Learned estimates of DFT results for real and hypothetical materials.

With ML-r2SCAN+rVV10, we obtain for amorphous Y0.67Zr0.25Si0.08O1.665 (remark: a learned potential made the glass) an energy of formation ΔEf of -3.75 eV atom⁻¹. Calculations on antisite gallium on the arsenic sublattice (GaAs) in rhombohedral GaAsO3 (space group R3m, no. 160) with ML-r2SCAN with HSE06 band edges (remark: further charges may be stable) yield a (-/0) thermodynamic transition level above the valence band edge of 3.67 eV. With ML-r2SCAN, we obtain for CaCo4Zn8 (space group I4/mmm) a bulk elastic modulus of 106 GPa. With ML-r2SCAN+rVV10, we obtain for Th2Pt (space group I4/mcm) a modulus of rigidity (G) of 26.5 GPa. With ML-HSEsol, we obtain for cubic HgLa2S4 (space group Fd-3m, no. 227) a predicted electronic band gap of 1.30 eV. With ML-r2SCAN, we obtain for a Sc3RuC4/4H-SiC(0001) stack an interfacial energy per unit area (γ_int) of 1.54 J m-2. Calculations on the KNbxSb1−xO3 (x = 0.75)/LaScxIn1−xO3 (x = 0.25) heterojunction on a (001) KTaO3 substrate with an ML model of a dielectric-dependent hybrid + spin-orbit coupling (remark: this method failed a lab check) yield a conduction band discontinuity ΔEc (positive if higher in LaSc0.25In0.75O3) of 2.69 eV. With ML-r2SCAN, we obtain for Ca9YGa12SbPt8 (space group Amm2) a bulk elastic modulus of 77 GPa. Calculations on amorphous Ti0.9Sc0.1O1.95 on InSb with ML-r2SCAN with hybrid band edges (remark: a learned potential made the glass; this method failed a lab check) yield a conduction band discontinuity ΔEc (positive if higher in Ti0.9Sc0.1O1.95) of 1.77 eV. Calculations on orthorhombic BaCeCdO4(041) surface (space group Pbam, no. 55) (from the bulk band edges) with ML-r2SCAN yield an ionization energy of 5.06 eV. Calculations on monoclinic KYW2O8 (space group Cm, no. 8) with ML-r2SCAN yield a bulk elastic modulus of 94 GPa. With ML-r2SCAN+rVV10 with HSE06 band edges, we obtain for the fcc Al(110)/orthorhombic RuP2(010) interface (remark: this method failed a lab check) a ΦBn of -0.03 eV. With ML-r2SCAN+rVV10, we obtain for orthorhombic NaLiSnTe2 (space group Pnma, no. 62) (remark: without LO-TO splitting) a highest Γ-point phonon frequency of 327 cm-1. Calculations on Na2PbBr6 (space group P-31m) with ML-r2SCAN+rVV10 yield an effective hole mass of 3.00 mₑ. With ML-r2SCAN with HSE06 band edges, we obtain for magnesium-site samarium in MgCN2 (space group I-42d) (remark: further charges may be stable; 4f levels left out) a (0/+) thermodynamic transition level above the valence band edge of 3.88 eV. Calculations on amorphous SiAlOxNy (Si:Al = 93:7, O:N = 27:73) with ML-r2SCAN (remark: a learned potential made the glass) yield a static relative permittivity of 7.6. With ML-r2SCAN+rVV10, we obtain for rhombohedral ordered AsTeI0.25Br0.75(10-14) surface (space group R3m, no. 160) a γ_surf of 0.29 J m-2. Calculations on hexagonal BaPtAu4(0001) surface (space group P6/mmm, no. 191) with ML-PBEsol yield an electron work function of 2.83 eV. With ML-r2SCAN, we obtain for triclinic C8H7F3O6PbS (space group P-1, no. 2) a high-frequency dielectric constant ε∞ (r2SCAN) of 2.80. Calculations on amorphous Te47Si25Se28 with ML-r2SCAN with HSE06's shift (remark: a learned potential made the glass; this method failed a lab check) yield a predicted Tauc-plot optical bandgap of 1.22 eV. With ML-r2SCAN+rVV10, we obtain for a neutral cesium monovacancy (VCs) in monoclinic Cs2PaI4Br2 (space group C2/m, no. 12) (under cesium-rich conditions) an E_f of 3.40 eV. Calculations on monoclinic Mg5InSb4 (space group Cm, no. 8) with ML-r2SCAN yield a formation energy from the elements of -0.37 eV atom⁻¹. With ML-r2SCAN+U, we obtain for trigonal BaBiAsO6 (space group P312, no. 149) (remark: without LO-TO splitting) a highest Γ-point phonon frequency of 652 cm-1. Calculations on orthorhombic FrGaGeAu (space group Cmcm, no. 63) with ML-r2SCAN yield a predicted electronic band gap of 0.00 eV.